Rough figures, taken from calculations and perturbed at random.

If approximate DFT-HSE06 is used for Al in place of Ge or Si at the interface of Ge on Si(111) (1.95×10¹⁴ per cm²), the resulting segregation energy (from the interior of Ge) is 0.09 eV.
Density functional theory with approximate DFT-r2SCAN puts the segregation energy (from the interior of Ge) for Zn in place of Ge at the interface of GaAs on Ge(001) (1.55×10¹⁴ per cm²) at -0.61 eV.
Applied to the Si/Si$_{0.75}$Ge$_{0.25}$(001) heterostructure with Mg replacing an interfacial Ge or Si atom (1.66×10¹⁴ cm⁻²) (remark: the alloy is an ordered stand-in), approximate DFT-HSE06 gives the segregation energy (from the interior of Si) as -0.23 eV.
With exchange and correlation described by approximate DFT-HSE06, the segregation energy (from the interior of Ge) for interstitial fluorine at the interface of GaAs grown on (001)-oriented germanium (1.55×10¹⁴ cm⁻²) is -0.48 eV.
